Surrogate-model predictions

surrogate HSE06 predicts that S on O's site next to interstitial Ni in cuprite Cu2O (remark: shallow levels aren't counted) has a ε(+2/+1) measured down from the conduction band edge of 1.87 eV.
ML-predicted HSE06 gives the 1NN complex of O occupying one P site with Mn at an interstitial site in zinc-blende GaP [F-43m] a binding energy (positive if they attract) (O_P(+1) + Mn_i(+1) → O_P–Mn_i(+2)) of 0.2 eV.
ML-HSE06 gives substitutional Al on the Mg site immediately neighbouring one Na atom in an interstitial position in rock-salt MgO a reaction energy gain for Al_Mg(+1) + Na_i(+1) → Al_Mg–Na_i(+2) of -0.35 eV.
ML-estimated HSE06 predicts that In on Ti's site next to interstitial H in anatase TiO2 [I41/amd] (remark: shallow levels aren't counted) has a charge transition level (+1/0) below the conduction band minimum of 2.94 eV.